These notes report only estimates from a machine-learned model of what the named methods would give, not calculations or measurements. Some random noise has been added.

Applied to the Mn interstitial at an interface site in the amorphous ScTaO4/Si(001) stack (remark: an idealized interface; a learned potential made the glass), ML-estimated r2SCAN gives the segregation energy (dopant energy at the best interface site minus that inside the semiconductor) as about 0.4 eV.
The predicted neutral-state binding energy for an extra Fe atom between lattice sites as a nearest neighbour of an interstitial H atom in SiGe, ordered as zinc blende (the real alloy is random), using ML-estimated HSE06, is 1.9 eV.
We report the ML-estimated HSE06 pair binding energy for a complex of the Pt interstitial and one H atom in place of a host Si atom at nearest-neighbour separation in SiGe (remark: all defects neutral) as 2.9 eV.
The predicted binding energy (drop in energy from two distant neutral defects to one neutral pair) for a pair of adjacent defects in CdTe comprising one Na atom in place of a host Cd atom and the Be_Cd substitutional defect, using ML-estimated HSE06, is 1.0 eV.
Entry for an extra Pt atom between lattice sites at the amorphous Al0.6Hf0.4O1.7/SiGe(001) interface (remark: an idealized interface; a learned potential made the glass): ML-estimated r2SCAN segregation energy (negative when the best interface site is more stable than a site inside the semiconductor) = about -0.1 eV.
The ML-estimated HSE06 number for the defect-pair binding energy (all species neutral, positive for attraction) of the V_O defect in Cu2O (Pn-3m) after capturing the Au_i defect is 2.21 eV.
The ML-estimated r2SCAN result for the segregation energy (minimum dopant energy over interface sites minus its energy within the semiconductor) of an interface between amorphous Ti0.8Zr0.2O2 and Ge(001) containing a substitutional B atom (remark: an idealized interface; a learned potential made the glass) is about -1.7 eV.
ML-estimated r2SCAN+rVV10 | K(110) on TaN-ended tungsten carbide-type TaN(10-11) with 10.5 atoms of S per square nanometre trapped beneath the film (remark: this method has passed no lab check, and failed one on pairs that react) | relaxed interfacial work of separation | 1.2 J/m²
At the ML-estimated r2SCAN+rVV10 level, the impurity-modified work of separation for Au(001) in contact with MoB2(10-14) (rhombohedral MoB2 structure) across an interface containing 0.56 ML of F (remark: this method has passed no lab check, and failed one on pairs that react) is about 0.78 J/m².
The value we adopt for the ML-estimated HSE06 pairwise binding energy of Cu on the W sublattice and Ti at a site normally held by W in adjacent positions in the monolayer WSe2 lattice (remark: all defects neutral) is 1.1 eV.
Note on an extra Cu atom between lattice sites where Pd meets Si(001) (remark: an idealized interface): bulk-to-interface segregation energy with ML-estimated r2SCAN is about -1.6 eV.
Note that the ML-estimated r2SCAN work of separation (relaxed separated slabs minus the joined interface, per unit area, with the impurity on its preferred side) for Mo2C(111) (ζ-Fe2N structure) coated with Ag(001), with C impurities at 2.0e14 cm⁻² at the boundary (remark: not checked against measurements) is 1.90 J/m².
Here the work of separation (relaxed separated slabs minus the joined interface, per unit area, with the impurity on its preferred side) for the Cu(001)/ZrO2-ended BaZrO3(001) (cubic perovskite structure) interface with O impurities at 3.4e14 cm⁻² (remark: not checked against measurements) is given by ML-estimated r2SCAN as about 0.9 J/m².
[ML-estimated r2SCAN] The work of adhesion (energy per area to part the interface into relaxed surfaces, leaving the impurity where the energy is lower) for Ir(001)/ruthenium diboride-type RuB2(110) with 1.4e15 atoms/cm² of O between film and substrate (remark: not checked against measurements) is 0.5 J/m2.
Property: incremental binding energy (separate cluster and interstitial minus the combined complex, all neutral); system: the complex formed when the B interstitial joins a complex of one vacancy and one Sn on adjoining lattice sites in germanium; ML-estimated HSE06 value: 5.2 eV.
ML-estimated HSE06 pairwise binding energy for the nearest-neighbour pair of Sb substituting for O and Sb at a site normally held by Zn in ZnO (remark: all defects neutral): 1.50 eV.
If ML-estimated r2SCAN is used for Pb(111) on NaCl(110) (rock salt structure) with an amount of H equivalent to 0.20 ML where the two meet (remark: not checked against measurements), the resulting work of separation is about 0.3 J/m².
[ML-estimated HSE06] The binding energy (separated minus paired, all defects neutral) for one F atom in place of a host C atom and Na substituting for C in adjacent positions in the C (Fd-3m) lattice is 6.93 eV.
